Surrogate-model predictions

Calculations on the F-on-O substitution adjacent to a single Cu interstitial in α-quartz SiO2 in P3221 with ML-HSE06 yield an energy gain upon F_O(+1) + Cu_i(+2) → F_O–Cu_i(+3) of -1.83 eV.
Calculations on Li on the Al sublattice in the first coordination shell of one C atom in place of a host O atom in α-Al2O3 with ML-estimated HSE06 yield a binding energy (positive if they attract) (between neutral defects) of 5.65 eV.
With ML-predicted HSE06, we obtain for interstitial F paired with a single B atom replacing C at nearest-neighbour distance in 4H-SiC a binding energy with pair and constituents neutral of 3.18 eV.
With estimated HSE06, we obtain for the nearest-neighbour configuration of Sr occupying one Hf site and S at a site normally held by O in HfO2 in Pca21 a fixed-charge binding energy (q = -4) of 0.17 eV.
With ML-estimated HSE06, we obtain for the I_P-Sb_In pair in zinc-blende InP in F-43m a charge-conserving binding energy for I_P(0) + Sb_In(+1) → I_P–Sb_In(+1) of 0.45 eV.
With ML-estimated HSE06, we obtain for the first-neighbour pair formed by Li at an interstitial site and an extra F atom between lattice sites in beta-Ga2O3 in C2/m a binding energy (positive if they attract) (F_i(+1) + Li_i(+1) → F_i–Li_i(+2)) of 0 eV.
Calculations on a vacant As site next to a vanadium interstitial in GaAs with surrogate HSE06 yield a binding energy (positive if they attract) (v_As(-1) + vanadium_i(+1) → v_As–vanadium_i(0)) of 1.69 eV.
With ML-HSE06, we obtain for a single Sb atom replacing Ga directly beside H at an interstitial site in wurtzite GaN a pair binding energy at total charge +3 of -0.93 eV.
Calculations on a missing O atom beside a C atom occupying an O site in anatase TiO2 with estimated HSE06 yield a binding energy (positive if they attract) (C_O(+4) + v_O(+2) → C_O–v_O(+6)) of -0.23 eV.
Calculations on Hf on Zr's site next to interstitial Na in monoclinic ZrO2 in P21/c with ML-predicted HSE06 yield a binding energy for E_F pinned at the host's own trapped hole's level of 0.03 eV.
With ML-predicted HSE06, we obtain for Pd on Si's site next to interstitial Co in silicon a binding energy with pair and constituents neutral of 1.2 eV.
With estimated HSE06, we obtain for S on O's site next to S on O's site in bixbyite In2O3 in Ia-3 a binding energy (positive if they attract) (between neutral defects) of 0.21 eV.
Calculations on C on the O sublattice immediately neighbouring the Li-on-Zn substitution in wurtzite ZnO with ML-HSE06 yield a complex binding energy, C_O(+4) + Li_Zn(0) + h⁺ → C_O–Li_Zn(+5) of 4.02 eV.
With surrogate HSE06, we obtain for one Be atom in place of a host C atom as a nearest neighbour of a single Ga atom replacing C in C in Fd-3m a pair binding energy at total charge -2 of 0.01 eV.
Calculations on one Mn atom in place of a host Al atom as a nearest neighbour of a single N interstitial in wurtzite AlN with ML-estimated HSE06 yield an energy released by the reaction Mn_Al(-1) + N_i(0) → Mn_Al–N_i(-1) of 1.23 eV.